Estimated by a model fitted to DFT

We ran ML-predicted r2SCAN+rVV10 on Pm-3m Ti3InN(111) on C2/m Zn2V2O7(110) (remark: this method failed a lab check: work of separation) and found that its interfacial work of separation is 3.01 J/m2.
We ran ML-predicted r2SCAN+rVV10 on Hf(0001) on Ni2Si(210) (Co2Si structure) (remark: this method has passed no lab check, and failed one on pairs that react) and found that its interfacial work of separation is 4.38 J/m2.
When P-6m2 WC(10-11) on Pnma Ba3GeO(010) is calculated with ML-predicted r2SCAN+rVV10 (remark: this method failed a lab check: work of separation), the interfacial work of separation is 1.44 J/m2.
When R-3m NaRhO2(10-14) on Pnma AlO2H(100) is calculated with ML-predicted r2SCAN+rVV10, the interfacial work of separation is 0.78 J/m2.
When ZnGeP2(100) [I-42d] with a ScPt3(100) [Pm-3m] overlayer is calculated with ML-predicted r2SCAN+rVV10 (remark: this method failed a lab check: work of separation), the interfacial work of separation is 2.95 J/m2.
We ran ML-predicted r2SCAN+rVV10 on CaCO3(0001) [R-3c] with a TbHg(111) [Pm-3m] overlayer (remark: this method failed a lab check: work of separation) and found that its interfacial work of separation is 1.3 J/m2.
We ran ML-predicted r2SCAN+rVV10 on PdTe2(0001) [P-3m1] with a ScAl3(100) [Pm-3m] overlayer and found that its interfacial work of separation is 1.55 J/m2.
When BiAlO3(11-20) [R3c] with a NdGaO3(100) [Pnma] overlayer is calculated with ML-predicted r2SCAN+rVV10, the interfacial work of separation is 3.15 J/m2.
We ran ML-predicted r2SCAN+rVV10 on P63/mcm Ti5Si3(10-11) on I4/mcm TlInTe2(100) (remark: this method failed a lab check: work of separation) and found that its interfacial work of separation is 1.65 J/m2.
We ran ML-predicted r2SCAN+rVV10 on SrMg2Sb2(10-11) [P-3m1] with a WTe2(001) [Pmn21] overlayer (remark: this method failed a lab check: work of separation) and found that its interfacial work of separation is 0.31 J/m2.
When Te(10-10) [P3121] with a NdAlO3(11-20) [R-3c] overlayer is calculated with ML-predicted r2SCAN+rVV10, the interfacial work of separation is 0.45 J/m2.
When Bi(0001) on TiB(101) (FeB structure) is calculated with ML-predicted r2SCAN+rVV10 (remark: this method has passed no lab check, and failed one on pairs that react), the interfacial work of separation is 1.54 J/m2.
We ran ML-predicted r2SCAN+rVV10 on I4/m Nb5Te4(110) on I4/mmm Hf3Te2(001) and found that its interfacial work of separation is 0.4 J/m2.
When Pt5Se4(001) [P21/c] with a NbB(010) [Cmcm] overlayer is calculated with ML-predicted r2SCAN+rVV10, the interfacial work of separation is 3.23 J/m2.
We ran ML-predicted r2SCAN+rVV10 on CoAl(110) bonded to rock salt-structured SrO(110) (remark: this method failed a lab check: a work of adhesion's change between two substrates) and found that its interfacial work of separation is 1.34 J/m2.
We ran ML-predicted r2SCAN+rVV10 on Bi4Si3O12(110) [I-43d] with a Zn2SiO4(11-20) [R-3] overlayer and found that its interfacial work of separation is 1.24 J/m2.
When ZrO2(001) [P42/nmc] with a CaS(100) [Fm-3m] overlayer is calculated with ML-predicted r2SCAN+rVV10, the interfacial work of separation is 0.56 J/m2.
When Cmcm LaRh(010) on I4/mmm Sr3Ti2O7(001) is calculated with ML-predicted r2SCAN+rVV10 (remark: this method failed a lab check: work of separation), the interfacial work of separation is 1.72 J/m2.
When RbYS2(11-20) [R-3m] with an Y2BiO2(101) [I4/mmm] overlayer is calculated with ML-predicted r2SCAN+rVV10 (remark: this method failed a lab check: work of separation), the interfacial work of separation is 0.94 J/m2.
We ran ML-predicted r2SCAN+rVV10 on Ta2AlC(0001) [P63/mmc] with a Zr2Ni(211) [I4/mcm] overlayer and found that its interfacial work of separation is 4.54 J/m2.
When Fm-3m Ag(111) on I-42d CaGeN2(110) is calculated with ML-predicted r2SCAN+rVV10 (remark: this method failed a lab check: work of separation), the interfacial work of separation is 0.94 J/m2.
When Ag2ZnSnS4(110) [I-42m] with a Sr3Ti2O7(001) [I4/mmm] overlayer is calculated with ML-predicted r2SCAN+rVV10, the interfacial work of separation is 0.55 J/m2.
We ran ML-predicted r2SCAN+rVV10 on I4/mmm SrGa4(101) on P42/mnm TaO2(110) and found that its interfacial work of separation is 1.25 J/m2.
When SrZn2P2(0001) [P-3m1] with a HfMo2(111) [Fd-3m] overlayer is calculated with ML-predicted r2SCAN+rVV10 (remark: this method failed a lab check: work of separation), the interfacial work of separation is 3.02 J/m2.